A fitted model's guesses for possibly hypothetical materials (not simulated directly).

We ran ML-r²SCAN on Bi2Ge3O9 (space group P63/m) (at 300 K) and found that its median lifetime (heat carriers) is 6.9 ps.